| Formula | Space group | Case | Theory | Result |
|---|---|---|---|---|
| MnCe2S4 | Fd-3m | at 300 K | ML-r²SCAN | κ_lat without phonon-isotope scattering 4.7 W/(m·K) |
| Cr4InLiS8 | F-43m | 300 K | ML-r²SCAN | κ_lat without phonon-isotope scattering 14.4 W/(m·K) |
| AcHO | R-3m | at 300 K | ML-r²SCAN | κ_lat without phonon-isotope scattering 14.6 W/(m·K) |
| Ta3YO9 | P21/m | - | ML-r²SCAN | Tr(κL)/3 of the isotopically pure material at 300 K (BTE, r2SCAN functional) 6.3 W/(m·K) |
| VNbDy2O8 | C2/c | 300 K | ML-r²SCAN | κ_lat without phonon-isotope scattering 3.03 W/(m·K) |
| SnCaS2 | P21/c | - | ML-r²SCAN | Tr(κL)/3 of the isotopically pure material at 300 K (BTE, r2SCAN functional) 2.31 W/(m·K) |
| ordered Hg0.25Zn0.75Se | Amm2 | 300 K | ML-r²SCAN+rVV10 | κ_lat without phonon-isotope scattering 2.50 W/(m·K) |
| Bi2ZnK2Rb2 | R-3m | 300 K | ML-r²SCAN+rVV10 | κ_lat without phonon-isotope scattering 0.67 W/(m·K) |
| Pt4SrP6 | Pm | - | ML-r²SCAN | Tr(κL)/3 of the isotopically pure material at 300 K (BTE, r2SCAN functional) 14.8 W/(m·K) |
| SiGe2As4 | P-43m | - | ML-r²SCAN+rVV10 | Tr(κL)/3 of the isotopically pure material at 300 K (BTE, r2SCAN functional) 16.3 W/(m·K) |
| HfMg6S8 | Fm-3m | 300 K | ML-r²SCAN | κ_lat without phonon-isotope scattering 3.6 W/(m·K) |
| PrLiO2 | I41/amd | 300 K | ML-r²SCAN | κ_lat without phonon-isotope scattering 3.6 W/(m·K) |